Q: What does ML-r2SCAN+rVV10 give for Si18Sb13S56Te13 glass (remark: a learned potential made the glass)?
A: The per-atom formation energy is -0.39 eV per atom.

Task: estimate the ML-r2SCAN+rVV10 result for Ir69H22N9 glass (1.426 g/cm3) (remark: a learned potential made the glass).
Answer: per-atom formation energy 0.22 eV per atom

Task: estimate the ML-r2SCAN+rVV10 result for amorphous Si92Li4Ti4 oxide (remark: a learned potential made the glass).
Answer: per-atom formation energy -2.98 eV per atom

Q: What does ML-r2SCAN+rVV10 give for As14Te47S39 glass (remark: a learned potential made the glass)?
A: The per-atom formation energy is 0.08 eV per atom.